# Properties predicted by machine learning for real and hypothetical materials (not simulated directly)

When Mg4Sc3Ta2B3O18 [P-1] is calculated with ML-r2SCAN, the n-type DOS effective mass is 4.9 m₀.
We ran ML-r2SCAN+rVV10 on C14H16MnF6N8O6S2 [P-1] and found that its n-type DOS effective mass is 6.5 m₀.